Estimates for ideal, clean interfaces

[surrogate r2SCAN+rVV10] P21/m Ir4Si5(10-1) on Fm-3m SrF2(111) (remark: this method failed a lab check: work of separation): work per unit area to separate the interface into two free surfaces = 0.6 J/m^2
[surrogate r2SCAN+rVV10] MoC(101̄0) (P6̄m2) grown on ZrTe(101̄0) (P6̄m2): work per unit area to separate the interface into two free surfaces = 0.63 J/m^2
[surrogate r2SCAN+rVV10] Fm-3m HfB12(111) on P-3m1 Ni2In3(01-11): work per unit area to separate the interface into two free surfaces = 2.55 J/m^2
[surrogate r2SCAN+rVV10] TiGe₂(001) (Fddd) grown on CuI(100) (F4̄3m) (remark: this method failed a lab check: work of separation): work per unit area to separate the interface into two free surfaces = 0.92 J/m^2
[surrogate r2SCAN+rVV10] InTe(111) (Fm3̄m) grown on SrCN₂(011̄2) (R3̄m) (remark: this method failed a lab check: work of separation): work per unit area to separate the interface into two free surfaces = 0.34 J/m^2
[surrogate r2SCAN+rVV10] TiN(001) deposited on wurtzite-structured ZnO(112̄0) (remark: this method failed a lab check: a work of adhesion's change between two substrates): reversible work per unit area to separate the interface into two free surfaces = 1.12 J/m^2
[surrogate r2SCAN+rVV10] P63mc MoN(10-10) on Pbca PdSe2(001) (remark: this method failed a lab check: work of separation): work per unit area to separate the interface into two free surfaces = 1.54 J/m^2
[surrogate r2SCAN+rVV10] Fm-3m LaS(100) on Fd-3m MgCu2(111): work per unit area to separate the interface into two free surfaces = 1.76 J/m^2
[surrogate r2SCAN+rVV10] MgTe(101̄0) (P6₃mc) grown on AcCl₃(101̄0) (P6₃/m): work per unit area to separate the interface into two free surfaces = 0.33 J/m^2
[surrogate r2SCAN+rVV10] Pt₂B(0001) (P6₃/mmc) grown on BiO₂(100) (C2/c) (remark: this method failed a lab check: work of separation): work per unit area to separate the interface into two free surfaces = 0.92 J/m^2
[surrogate r2SCAN+rVV10] CoSn₂(100) (I4/mcm) grown on Ag₃Sn(100) (Pmmn): work per unit area to separate the interface into two free surfaces = 1.37 J/m^2
[surrogate r2SCAN+rVV10] P6/mmm LaCu2(10-11) on Pm-3m TmMg(110): work per unit area to separate the interface into two free surfaces = 2.25 J/m^2
[surrogate r2SCAN+rVV10] HoTl(110) (Pm3̄m) grown on ZrO₂(101) (P4₂/nmc) (remark: this method failed a lab check: work of separation): work per unit area to separate the interface into two free surfaces = 1.49 J/m^2
[surrogate r2SCAN+rVV10] V₂C(010) (Pbcn) grown on Pt₅Se₄(001) (P2₁/c): work per unit area to separate the interface into two free surfaces = 2.74 J/m^2
[surrogate r2SCAN+rVV10] Nb₂C(011) (Pnma) grown on ThTe(110) (Pm3̄m): work per unit area to separate the interface into two free surfaces = 2.08 J/m^2
[surrogate r2SCAN+rVV10] Co₂MnGa(110) (Fm3̄m) grown on K₃OI(100) (Pm3̄m) (remark: this method failed a lab check: work of separation): work per unit area to separate the interface into two free surfaces = 1.29 J/m^2